Approximate values from a learned model (not calculations):

When germanium-arsenic-sulfur glass (5 at.% Ge, 24 at.% As and 71 at.% S) is calculated with an ML model of a learned potential, the ρ_mass is 2.62 g/cm^3.
When silicon-tellurium-selenium glass (17 at.% Si, 73 at.% Te and 10 at.% Se) is calculated with an ML model of a learned potential, the ρ_mass is 4.85 g/cm^3.
We ran an ML model of a learned potential on amorphous Ge20Se59Te21 and found that its ρ_mass is 4.38 g/cm^3.
We ran an ML model of a learned potential on amorphous Ge20Sb12S68 and found that its ρ_mass is 2.88 g/cm^3.
When Si24.6Y10.5O64.9 glass is calculated with an ML model of a learned potential, the ρ_mass is 3.10 g/cm^3.
When germanium-antimony-tellurium-selenium glass (19 at.% Ge, 34 at.% Sb, 21 at.% Te and 26 at.% Se) is calculated with an ML model of a learned potential, the ρ_mass is 5.44 g/cm^3.
When Si16Sc15.3Mg6.9O61.8 glass is calculated with an ML model of a learned potential, the ρ_mass is 3.02 g/cm^3.
We ran an ML model of a learned potential on amorphous Si74La22Co4 oxynitride with 31% N and found that its ρ_mass is 3.64 g/cm^3.
When amorphous Ni84Y16 oxynitride with 19% N is calculated with an ML model of a learned potential, the ρ_mass is 4.37 g/cm^3.
When germanium-arsenic glass (94 at.% Ge and 6 at.% As) is calculated with an ML model of a learned potential, the ρ_mass is 4.88 g/cm^3.
We ran an ML model of a learned potential on Si25.9Al13.4O38.2N22.5 glass and found that its ρ_mass is 2.73 g/cm^3.
When germanium-antimony-selenium-sulfur glass (28 at.% Ge, 17 at.% Sb, 11 at.% Se and 44 at.% S) is calculated with an ML model of a learned potential, the ρ_mass is 3.86 g/cm^3.
When arsenic-antimony-tellurium-selenium glass (7 at.% As, 11 at.% Sb, 67 at.% Te and 15 at.% Se) is calculated with an ML model of a learned potential, the ρ_mass is 5.66 g/cm^3.
When Sc29.4Mg13.2O57.4 glass is calculated with an ML model of a learned potential, the ρ_mass is 3.67 g/cm^3.
When arsenic-selenium glass (11 at.% As and 89 at.% Se) is calculated with an ML model of a learned potential, the ρ_mass is 4.10 g/cm^3.
We ran an ML model of a learned potential on silicon-antimony-tellurium-sulfur glass (9 at.% Si, 32 at.% Sb, 37 at.% Te and 22 at.% S) and found that its ρ_mass is 4.84 g/cm^3.
We ran an ML model of a learned potential on germanium-silicon-tellurium glass (32 at.% Ge, 16 at.% Si and 52 at.% Te) and found that its ρ_mass is 4.85 g/cm^3.
When amorphous Ge12Si3S72Se13 is calculated with an ML model of a learned potential, the ρ_mass is 2.39 g/cm^3.
We ran an ML model of a learned potential on Si21.7Mg10.4La9.6O38.5N19.8 glass and found that its ρ_mass is 3.90 g/cm^3.
We ran an ML model of a learned potential on Al18.8Si16.4Y3.9O48.7N12.2 glass and found that its ρ_mass is 3.03 g/cm^3.
When germanium-silicon-sulfur glass (15 at.% Ge, 30 at.% Si and 55 at.% S) is calculated with an ML model of a learned potential, the ρ_mass is 2.09 g/cm^3.
We ran an ML model of a learned potential on germanium-silicon-selenium-sulfur glass (5 at.% Ge, 4 at.% Si, 17 at.% Se and 74 at.% S) and found that its ρ_mass is 2.36 g/cm^3.
We ran an ML model of a learned potential on amorphous Si95Ti5 oxynitride with 6% N and found that its ρ_mass is 2.26 g/cm^3.
We ran an ML model of a learned potential on non-crystalline 76SiO2–16SrO–8TiO2 (mol%) and found that its ρ_mass is 2.64 g/cm^3.